crystal; space group; case; method; remark; transition level above valence band (0/-1) [eV]
Os2Ge3; Pbcn; Al on Ge's site; ML-hybrid DFT (HSE06); further charges may be stable; 0.0
LaBiSe3; P21/m; selenium vacancy (V_Se); ML-hybrid DFT (HSE06); further charges may be stable; 1.4
CaAl2O4; P21/m; nickel on the aluminum site (Ni_Al); ML-DD-RSH-CAM; further charges may be stable; 2.8
C2H8ClNS; P21/c; hydrogen vacancy (V_H); ML-r²SCAN+rVV10 with HSE06 band edges; further charges may be stable; 3.3
BeZr2O5; Cmcm; oxygen vacancy (V_O); ML-r²SCAN with HSE06 band edges; further charges may be stable; 5.1
Hf2N2Se; P63/mmc; oxygen on the nitrogen site (O_N); ML-r²SCAN with HSE06 band edges; further charges may be stable; 1.8
NaLaTe2H3Au2; P-1; magnesium on the sodium site (Mg_Na); ML-r²SCAN+rVV10 with HSE06 band edges; further charges may be stable; 1.3
AgZn2AlS4; I-42m; lithium on the zinc site (Li_Zn); ML-hybrid DFT (HSE06); further charges may be stable; 0.3
ordered MgSe0.2S0.8; I4/mmm; nitrogen on the selenium site (N_Se); ML-r²SCAN with HSE06 band edges; further charges may be stable; 0.6
Ba3ScBi3; P21/c; lead on the bismuth site (Pb_Bi); ML-hybrid DFT (HSE06); further charges may be stable; 0.4
Ca2Ta2O7; C2/m; iron on the tantalum site (Fe_Ta); ML-DD-RSH-CAM; further charges may be stable; 3.0
LiB13C2; Imma; aluminum on the carbon site (Al_C); ML-hybrid DFT (HSE06); further charges may be stable; 2.2
MgCN2; R-3m; lithium on the magnesium site (Li_Mg); ML-r²SCAN with HSE06 band edges; further charges may be stable; 0.8
MgSiP2; I-42d; nitrogen on the phosphorus site (N_P); ML-r²SCAN with HSE06 band edges; further charges may be stable; 2.2
Si; P63/mmc; carbon on a lattice site (C_Si); ML-hybrid DFT (HSE06); further charges may be stable; 1.1
Cu2HgGeS4; Pmn21; nitrogen on the sulfur site (N_S); ML-DD-RSH-CAM; further charges may be stable; 1.1